ML estimates for known or invented materials

When monoclinic LaAsSe<sub>3</sub> (space group P2<sub>1</sub>/m) is calculated with ML-r2SCAN+rVV10, the electron mass (along c) is 0.9 m_e.